Estimates, from a fitted model

ML-estimated average atomic volume [Å^3]:
La2SbPd2 25
SmGeAu 21
CdH8Cl2O12 (C2/m, no. 12) 10.3
K2NiS2O8 13.8
SrCr5 16.8
Eu2CrP3 22
CrZnO (P4/nmm, no. 129) 11.7
CsAl3SiO7 14.1